compound  space group  case  functional  remark  (-/0) thermodynamic transition level above the valence band edge [eV]
AlLaO4  C2/c  O self-interstitial (O_i)  ML-r²SCAN with HSE06 band edges  further charges may be stable  1.9
HfO4Si  I4_1/amd  Al incorporated on the Si sublattice (AlSi)  ML-r2SCAN  further charges may be stable  1.0
PbZrO3  Pbam  B on Pb's site  ML-r²SCAN with HSE06 band edges  further charges may be stable  3.4
CuLaO2  R-3m  N incorporated on the O sublattice (NO)  ML-HSE06  further charges may be stable  1.6